Estimated by a model fitted to DFT

1. I4/mmm TiAl3(101) on Pm-3m TmMg(100): surrogate r2SCAN+rVV10 work of interfacial separation 2.9 J m-2
2. BaAg₅ (11-21)/K₂Se (110): surrogate r2SCAN+rVV10 (remark: this method failed a lab check: work of separation) work of interfacial separation 0.7 J m-2
3. P-6m2 MoP(0001) on I4/mmm OsAl2(001): surrogate r2SCAN+rVV10 (remark: this method failed a lab check: work of separation) work of interfacial separation 4.3 J m-2
4. La (111) on top of molybdenum disilicide-structured WSi₂ (101): surrogate r2SCAN+rVV10 (remark: this method has passed no lab check, and failed one on pairs that react) work of separation (WoS) 3.1 J m-2
5. RuO₂ (101)/NbAs₂ (20-1): surrogate r2SCAN+rVV10 work of interfacial separation 1.9 J m-2
6. CuS₂ (100)/TbAs (100): surrogate r2SCAN+rVV10 work of interfacial separation 1.1 J m-2
7. P63/mmc Zr(10-11) on F-43m YNiSb(110): surrogate r2SCAN+rVV10 (remark: this method failed a lab check: work of separation) work of interfacial separation 2.7 J m-2
8. I-42d CdSiAs2(101) on F-43m GaSb(100): surrogate r2SCAN+rVV10 work of interfacial separation 0.8 J m-2
9. Ni₃C (01-12)/HfH₂ (101): surrogate r2SCAN+rVV10 work of interfacial separation 3.3 J m-2
10. NaBr (100)/LaN (100): surrogate r2SCAN+rVV10 work of interfacial separation 0.4 J m-2
11. Ti₂AlN (0001)/Y₂C (10-14): surrogate r2SCAN+rVV10 work of interfacial separation 2.7 J m-2
12. P4/mbm Hf3Si2(111) on P63/mmc Ti2AlN(0001): surrogate r2SCAN+rVV10 work of interfacial separation 4.3 J m-2
13. Os (10-10)/FeSn (0001): surrogate r2SCAN+rVV10 work of interfacial separation 5.1 J m-2
14. SiO₂ (110) (I-42d)/Sr₃GeO (010): surrogate r2SCAN+rVV10 work of interfacial separation 2.8 J m-2
15. ThCu₂P₂ (0001)/Bi₂Te₃ (0001): surrogate r2SCAN+rVV10 work of interfacial separation 0.6 J m-2
16. Immm Na2PtO2(011) on R-3m GaGeTe(0001): surrogate r2SCAN+rVV10 work of interfacial separation 0.4 J m-2
17. AuSn (10-10)/ThSe (100): surrogate r2SCAN+rVV10 work of interfacial separation 1.4 J m-2
18. F-43m GaAs(100) on I4/mmm SrO2(001): surrogate r2SCAN+rVV10 work of interfacial separation 0.6 J m-2
19. I4/mcm Ir3Si(001) on Pm-3m BaSnO3(100): surrogate r2SCAN+rVV10 (remark: this method failed a lab check: work of separation) work of interfacial separation 2.1 J m-2
20. RbBr (110)/ZnSnF₆ (01-12): surrogate r2SCAN+rVV10 work of interfacial separation 0.3 J m-2
21. Cmcm LaRh(010) on P-3m1 Ti2O(01-11): surrogate r2SCAN+rVV10 work of interfacial separation 2.1 J m-2
22. Os (0001) on top of wolframite-structured ZnWO₄ (010): surrogate r2SCAN+rVV10 (remark: this method failed a lab check: a work of adhesion's change between two substrates) work of separation (WoS) 1.2 J m-2
23. ScAl₃ (111)/Co₂MnGa (110): surrogate r2SCAN+rVV10 work of interfacial separation 3.5 J m-2
24. Cu(001) on Sr-ended SrZrO3(101) (orthorhombic perovskite structure): surrogate r2SCAN+rVV10 (remark: this method failed a lab check: a work of adhesion's change between two substrates) work of separation (WoS) 1 J m-2